Within ML-r2SCAN meta-GGA, Os3Mo3B4 [Amm2] is found to have a permittivity at 633 nm (ε2) of 29.8. Ag2Ru2Si2B [C2/m] was studied in ML-r2SCAN meta-GGA, where its permittivity at 633 nm (ε2) equals 16.0. CuIn2IrO6 [R3] was studied in ML-r2SCAN meta-GGA, where its permittivity at 633 nm (ε2) equals 2.3. Within ML-r2SCAN meta-GGA, TaFeRhZn [F-43m] is found to have a permittivity at 633 nm (ε2) of 18.9.